# Learned estimates of DFT results (not first-principles results)

Within ML-r2SCAN, monosodium phosphoramidate (No. 156) is found to have a hole mass of 7.7 m_e.

BaCaZnS3 (No. 63) was studied in ML-r2SCAN, where its hole mass equals 1.03 m_e.

MgGe3O4 (No. 31) was studied in ML-r2SCAN, where its hole mass equals 1.11 m_e.

TlPuH2Cl8 (No. 1) was studied in ML-r2SCAN+rVV10, where its hole mass equals 5.4 m_e.